Within ML-r2SCAN meta-GGA, amorphous Si$_{36.1}$Al$_{1.9}$O$_{36}$N$_{26}$ (remark: a learned potential made the glass) is found to have a static relative permittivity ε$_{r}$ of 5.92.

Ca2CuMn2Si3 (P3m1) was studied in ML-r2SCAN meta-GGA, where its shear modulus of elasticity equals 45.9 GPa.

the single-layer GaSe/CuZn(110) interface was studied in ML-r2SCAN+rVV10, where its unrelaxed work of adhesion equals 0.35 J/m2.

orthorhombic YHfZn$_{4}$ (Pmmm, #47) was studied in ML-r2SCAN meta-GGA, where its B$_{0}$ equals 95 GPa.

tetragonal Ba$_{2}$HfNb$_{4}$O$_{9}$(111) (P4/mmm, #123) was studied in ML-r2SCAN meta-GGA, where its E$_{surf}$ equals 1.49 J/m2.

orthorhombic CdZn$_{2}$AsI$_{3}$ (Pmm2, #25) was studied in ML-r2SCAN+rVV10, where its E$_{form}$ equals -0.52 eV/atom.

Within ML-r2SCAN+rVV10, rhombohedral Sb$_{2}$Te$_{2}$Se(0001) with a cubic YH$_{2}$(111) overlayer (remark: this method failed a lab check) is found to have an interfacial work of separation of 0.82 J/m2.

The (210) surface of TiGeO4 (F-43m) was studied in an ML model of the study of adsorption in HSE06 (starting from r2SCAN's structures), where its ΔE$_{ads}$(OH) at the HSE06 level equals 1.28 eV.

Within ML-r2SCAN and r2SCAN+rVV10, orthorhombic SeTe (P2$_{1}$2$_{1}$2$_{1}$, #19) is found to have a total (electronic + ionic) dielectric constant of 15.7.

CuZn(110) on top of Y$_{2}$SiO$_{5}$($\bar{1}$11) was studied in ML-r2SCAN+rVV10 (remark: this method failed a lab check), where its interfacial work of separation equals 0.96 J/m2.

P63/mmc AuSn(10-10) on P63mc ZnO(11-20) was studied in ML-r2SCAN+rVV10 with HSE06 band edges (remark: this method failed a lab check), where its n-type Schottky barrier height equals 0.06 eV.

Sr2NiPt (Amm2) was studied in ML-r2SCAN meta-GGA, where its estimated E$_{g}$ equals 0.00 eV.

Within ML-HSE06 on a learned potential's paths, vacancy-mediated sodium self-diffusion in orthorhombic KNaTeS$_{2}$ (Cmc2$_{1}$, #36) (ion charge: 2, path: the easiest) is found to have a barrier height for migration of 0.43 eV.

amorphous In$_{28.3}$Mg$_{14.6}$O$_{57.1}$ was studied in ML-r2SCAN+rVV10 (remark: a learned potential made the glass), where its formation energy relative to the pure elements equals -2.08 eV/atom.

amorphous HfSiO$_{4}$ with a PdZr metal gate was studied in ML-r2SCAN meta-GGA (remark: a learned potential made the glass), where its unrelaxed W$_{sep}$ equals 2.13 J/m2.

The (10-2) surface of Sb3AsSe6 (P21/m) was studied in ML-r2SCAN+rVV10, where its ionization potential (IP) equals 4.96 eV.

Within an ML model of a dielectric-dependent hybrid + SOC, PbSn$_{0.25}$Ti$_{0.75}$O$_{3}$/BaHf$_{0.25}$Ti$_{0.75}$O$_{3}$, strained to LaInO$_{3}$ (001) (remark: this method failed a lab check) is found to have a band offset VBM(PbSn$_{0.25}$Ti$_{0.75}$O$_{3}$) − VBM(BaHf$_{0.25}$Ti$_{0.75}$O$_{3}$) of 0.70 eV.

A neutral La vacancy in La2GeO4(CO3) (P-1) (La-rich) was studied in ML-r2SCAN meta-GGA, where its defect formation energy equals 14.63 eV.

Al(001) on Si-ended Ti3SiC2(0001) (312 MAX structure) was studied in ML-r2SCAN+rVV10 (remark: this method failed a lab check), where its interfacial work of separation equals 2.42 J/m2.

Within ML-r2SCAN with HSE06 band edges, magnesium on the arsenic site in tetragonal BiAsO$_{4}$ (I4$_{1}$/a, #88) (in the growth that favours it most) (remark: further charges may be stable) is found to have a defect formation enthalpy with the Fermi energy at midgap of 1.75 eV.

Within ML-r2SCAN meta-GGA, tetragonal ordered K$_{0.5}$Na$_{0.5}$AlTe$_{2}$ (P4/mcc, #124) is found to have a shear modulus of elasticity of 12.5 GPa.

Within ML-r2SCAN meta-GGA, cubic MgRhIrAs (F$\bar{4}$3m, #216) is found to have a ħω_p of 4.51 eV.

Ga(010) on top of LiCl(001) was studied in ML-r2SCAN+rVV10 (remark: this method failed a lab check), where its interfacial work of separation equals 0.19 J/m2.

orthorhombic PrPtGa$_{4}$(001) (Cmcm, #63) was studied in ML-r2SCAN+rVV10, where its E$_{surf}$ equals 1.33 J/m2.